Q: What does ML-DFT-r2SCAN give for crystalline TaZr deposited on a-ZrO2 (remark: a learned potential made the glass; this method failed a lab check)?
A: The effective work function is 3.7 eV.

Task: estimate the ML-DFT-r2SCAN result for a Th3Ni2HgS6(10-10) slab (P6_3).
Answer: surface energy per unit area 0.7 J/m²